A (21-30) slab of V4CuAlC2 in P-6m2 was studied in ML-DFT (r2SCAN), where its E_surf equals 2.46 J m⁻².